Estimates for ideal, clean interfaces

- orthorhombic Pd7Se4(010)/cubic indium phosphide (110): ML-predicted r2SCAN+rVV10 (remark: this method failed a lab check: work of separation) work of separation 1.49 J/m²
- B1 neodymium monotelluride (100)/cubic rubidium fluoride (100): ML-predicted r2SCAN+rVV10 (remark: this method failed a lab check: work of separation) work of separation 0.31 J/m²